Estimates, from a fitted model

Columns: ML-estimated volume per atom V₀ [Å^3]; ML-estimated Debye temperature [kelvin]; ML-estimated shear modulus G [GPa]
Ag3GdO9Si3 = 13.28 341 32.4
TiH4O2F3 = 9.68 396 18.4
rubidium cesium palladium fluoride RbCs2PdF5 = 21.4 190 11.5
C4H2KO6P5 = 14.48 283 10.4
Er2Ta2O7Cl2 = 14.70 327 48.4
VBrGa = 20.6 232 22.0
dysprosium phosphide DyP5 = 20.1 368 39.1
In8WSeBr9 = 31.3 130 9.1
InC6I4O2Cl = 26.2 138 5.2
Zr2OF = 14.06 408 70
potassium vanadium bromide KVBr3 = 28.9 165 9.3
HoCr2Sn intermetallic = 19.11 290 44.2
manganese zinc arsenide Mn4Zn5As6 = 18.89 268 30.4
Au0.86Co0.14 intermetallic = 16.23 171 32.0
rubidium molybdenum bromide Rb2MoBr6 = 32.0 126 6.6
KH2ClO5 = 12.57 279 9.2
NaSc0.94Fe0.06Se2O6 = 14.25 347 23.5
sodium zinc tin selenide Na2ZnSnSe4 = 25.5 189 11.5
MnCo2 intermetallic = 12.06 431 71
CO14 = 14.39 220 5.7
CuH2N2O5 = 11.16 259 9.1
rubidium silver sulfide RbAgS (P4/nmm, tetragonal) = 26.4 193 14.1
KAsPbSe3 = 29.5 153 10.6
Eu(ScSn2)4 intermetallic = 24.0 249 36.9
Ba3InO4Cl = 20.3 263 31.3
C2Se7F6 = 20.8 150 5.6
CeSiB2Pt2 = 14.57 329 78
Se0.4S0.6Br = 30.2 128 5.6
lanthanum rubidium cadmium selenide LaRbCdSe3 = 31.6 168 13.5
K2Si2O5N2H4 = 12.09 403 19.3
CdGePt5 = 15.78 239 64
EuLi4Al8 intermetallic = 18.05 446 40.5